# Learned estimates of DFT results for possibly hypothetical materials (not calculations)

ML-r²SCAN predicts that the (010) surface plane of Co2Fe7Sc2As9 [P1] has a surface energy of 0.9 J/m².
ML-r2SCAN+rVV10 gives amorphous Te0.62Sb0.3Ga0.08 (remark: a learned potential made the glass) a Young's modulus of 21 GPa.